TmMnGe (Pnma) | ML-DFT (r2SCAN) | bulk modulus K: 86 GPa
BL Nb3TeCl7 | ML-r2SCAN+rVV10 (remark: this method failed a lab check) | energy per unit area required to separate the layers: 0.235 J/m^2